Estimates, from a fitted model

For each compound: ML-estimated static dielectric constant; ML-estimated highest phonon frequency [cm⁻¹]
Eu2MnNiO6 | 19 630
Rb2Na4Cu2O5 | 9 640
CaPH2CO5 | 6.7 2700
Sm2.97La0.03C2BrO8 | 12 1600
Zr3Ti3Mo2O16 | 41 790
Zn4ErB3O10 | 9 1300
Cs5Sr2F9 | 7.6 270
Ba2Ce0.016Y0.8Ho0.2NbO6.032 | 43 810
Ni2Nb2O7 | 17 840
K0.1Cs0.9CrF4 | 6.1 580
Rb1.6K0.4CrO4 (space group Pnma) | 7.3 950
Sr6In2TeBr2O7 | 13 620
Hf3SiO8 (space group Pbcn) | 17 910
NaH6PbO5 | 9 2800
Na2WS6H4 | 6.8 1800
ScFe2TaO6 | 21 770